In0.125Al0.0625Ga0.8125Sb/In0.0625Al0.6875Ga0.25Sb interface on a (001) GaSb substrate | ML-HSE06+SOC (remark: this method failed a lab check) | barrier height for electrons going from the first layer to the second layer 0.47 eV
Si/Si1−xGex (x = 0.28125) interface on a (001) Si0.25Ge0.75 substrate | ML-HSE06+SOC (remark: this method failed a lab check) | barrier height for electrons going from the first layer to the second layer 0.23 eV
In0.875Ga0.125As/MgSe0.625Te0.375 on CdTe(001) | ML-HSE06+SOC (remark: this method failed a lab check) | barrier height for electrons going from the first layer to the second layer 1.62 eV
AlxGa1−xSb (x = 0.375)/In0.125Al0.5Ga0.375As0.25Sb0.75 interface on a (110) GaSb substrate | ML-HSE06+SOC (remark: this method failed a lab check) | barrier height for electrons going from the first layer to the second layer -0.19 eV
AlAs/InxGa1−xAs (x = 0.25) interface on a (001) GaAs substrate | ML-HSE06+SOC (remark: this method failed a lab check) | barrier height for electrons going from the first layer to the second layer -0.34 eV
In0.25Al0.75N/Al0.0625Ga0.9375N on GaN(0001) | ML-HSE06+SOC (remark: this method failed a lab check) | barrier height for electrons going from the first layer to the second layer 0.00 eV
CdTe/InxGa1−xSb (x = 0.5625) interface on a (001) CdTe substrate | ML-HSE06+SOC (remark: this method failed a lab check) | barrier height for electrons going from the first layer to the second layer -0.50 eV
InxGa1−xSb (x = 0.5625)/InxAl1−xSb (x = 0.6875) interface on a (001) CdTe substrate | ML-HSE06+SOC (remark: this method failed a lab check) | barrier height for electrons going from the first layer to the second layer 0.38 eV